crystal, symmetry, functional, splitting of the top two valence bands [eV]
C14H10N4O6, P21/c, ML-r2SCAN+rVV10, 0.000